Predictions of a model fitted to DFT for known or invented materials:

Task: estimate the ML-r²SCAN result for LaTe2O6 [C2/m, No. 12].
Answer: bulk modulus 67 GPa

Task: estimate the ML-r2SCAN+rVV10 result for a (010)-oriented In2YO3F3 surface [P2/c, No. 13].
Answer: ionization potential 7.5 eV

Q: What does ML-r²SCAN give for OsCaRa2O6 [Fm-3m, No. 225]?
A: The plasma frequency is 1.2 eV.

Task: estimate the ML-r²SCAN result for SnCu [Cmcm, No. 63].
Answer: resistivity at 300 K 8 μΩ cm